Surrogate-model predictions

compound, symmetry, system, functional, remark, result
cubic diamond (C), -, (In_C + As_C) complex, ML-HSE06, shallow levels aren't counted, donor level (0/+) above E_v 1.26 eV
sapphire (Al₂O₃), -, (Ta_Al + Ge_Al) complex, ML-HSE06, shallow levels aren't counted, triple acceptor level (3-/2-) above E_v 7.58 eV
wurtzite AlN, P63mc, Br on N's site next to Re on Al's site, surrogate HSE06, -, E_bind for (Br_N–Re_Al)⁻ from Br_N⁰ + Re_Al⁻ (positive = bound) 1.31 eV
SeZn, -, (v_Se + As_Se) complex, ML-estimated HSE06, -, E_bind for neutral pair from neutral constituents (positive = bound) 0.99 eV
Si2N2O, Cmc21, Sn on Si's site next to interstitial F, ML-estimated HSE06, -, E_bind for (Sn_Si–Fᵢ)⁺ from Sn_Si⁰ + Fᵢ⁺ (positive = bound) 0.48 eV
2H-S₂W, P6₃/mmc, (Ti_W + Mg_W) complex, ML-estimated HSE06, -, E_bind for (Mg_W–Ti_W)³⁻ from Mg_W²⁻ + Ti_W⁻ (positive = bound) -0.54 eV
Si, -, (Sb_Si + Cl_Si) complex, ML-predicted HSE06, -, E_bind for (Cl_Si–Sb_Si)²⁺ from Cl_Si⁺ + Sb_Si⁺ (positive = bound) 0.56 eV
monoclinic Ga₂O₃, -, (Cd_Ga + Ca_Ga) complex, estimated HSE06, -, E_bind for (Ca_Ga–Cd_Ga)⁺ from Ca_Ga⁰ + Cd_Ga⁺ (positive = bound) 0.37 eV